The ML-estimated fundamental band gap of NdBiW2O9 is 3.5 eV (room temperature).